Estimates, from a fitted model

Columns: ML-estimated Young's modulus [GPa]; ML-estimated formation enthalpy [eV per atom]
Te12 Ti1 39.6 -0.15
Co0.1Au0.9 89 0.06
Au0.94Co0.06 85 0.06
Hf1 Nb1 Si5 Ta1 Ti1 Zr1 269 -0.78
Fe0.899Si1.66Al0.34 269 -0.35
Zn0.04Mg2.96Sb1.5Bi0.49Te0.01 38.5 -0.46
Al5 Mg1 Pt4 197 -1.0
Y5Mg5Al12Si6Ni4 150 -0.55
Hf0.7Ta0.3B2 557 -1.0
Nb3.84Co9.16 266 -0.17
La2C2.94N0.06 112 -0.36
Ba0.92Co4Sb3.18Sn8.82 125 -0.25
Al0.96C0.04N 310 -1.6
Cr1 Ge2 206 -0.04
hafnium diarsenide 179 -0.9
Ce2 Mo2 N3 Zr3 190 -1.2
Ge1 Ir1 W1 252 -0.18
Hf1 Pd12 (I4/mmm) 157 -0.26
Gd2 O9 Se3 56 -2.1
K1 Nd1 O2 (R-3m) 115 -2.9
Pd2 Pt1 Sn1 189 -0.56
Co0.74Pd1.26Zn11 127 -0.21
Fe2 O7 Sm2 Sr1 188 -2.9
Ni1 Ta1 213 -0.26
VHCN 205 -0.41
Fe1 Ni2 208 -0.08
V5 W2 146 -0.04
Se4 Tm2 Zn1 67 -1.7
C2 Si1 Ta5 359 -0.64
Sn6 Ta7 192 -0.14
Ca6 In1 N21 Ti12 232 -1.5
Tb0.97Gd0.03 56 -0.07